Properties predicted by machine learning (not simulated directly)

Calculations on monoclinic Li2CeSe3 (C2/m, No. 12) with ML-r²SCAN yield a hole effective mass mp* of 1.81 m0.